Q: What does ML-r2SCAN+U give for magnesium hafnium oxide (Mg$_{7}$Hf$_{5}$O$_{16}$) [#14]?
A: The predicted bandgap energy is 1.2 eV.

Q: What does ML-r2SCAN with HSE06's shift give for non-crystalline Ge$_{0.37}$Te$_{0.36}$Se$_{0.27}$ (remark: a learned potential made the glass; this method failed a lab check)?
A: The predicted Tauc bandgap E$_{g}$ is 0.7 eV.

Task: estimate the ML-DFT (r2SCAN) result for the (2 0 $\bar{1}$) face of lithium magnesium cadmium antimonide (LiMg$_{4}$Cd$_{3}$Sb$_{9}$) [#15].
Answer: surface formation energy 0.4 J m-2

Q: What does ML-DFT (r2SCAN) give for vanadium nickel rhodium nitride (V$_{2}$NiRh$_{2}$N) [#164]?
A: The predicted bandgap energy is 0.0 eV.

Task: estimate the ML-r2SCANh result for Cl$_{2}$La$_{2}$N$_{2}$OSi [#82].
Answer: low-frequency dielectric constant 16

Task: estimate the ML-HSE06 + SOC result for CdS$_{0.4375}$Se$_{0.3125}$Te$_{0.25}$/GaSb, (001) orientation, at the in-plane lattice constant of In$_{0.0625}$Al$_{0.9375}$As (remark: this method failed a lab check).
Answer: valence band offset ΔE$_{v}$ (positive if lower in the second layer) -1.4 eV

Task: estimate the ML-DFT (r2SCAN) result for SmLa$_{2}$Bi intermetallic [#72] (remark: 4f levels left out).
Answer: predicted bandgap energy 0.0 eV

Q: What does ML-r2SCAN on a learned potential's paths give for Zn migration by the vacancy mechanism in HoZn2O2(PO4) [Pnma] (charge: 2, path: the easiest)?
A: The migration energy ΔE$_{m}$ is 0.8 eV.

Q: What does ML-r2SCAN+U give for cobalt zirconium fluoride (CoZrF$_{6}$) [#148]?
A: The shear modulus is 19 GPa.

Q: What does ML-r2SCAN+U and HSE06 give for strontium hafnium titanium oxide (Sr$_{8}$HfTi$_{7}$O$_{24}$) [#107]?
A: The electronic contribution to the dielectric constant is 4.8.

Task: estimate the ML-r2SCAN+rVV10 result for ordered GeTe$_{0.5}$Se$_{0.5}$ [#160] (remark: without LO-TO splitting).
Answer: highest Γ-point phonon frequency 229 cm^-1

Task: estimate the ML-DFT (r2SCAN) result for YTe deposited on AlAs (001).
Answer: areal energy density of the interface 0.0 J m-2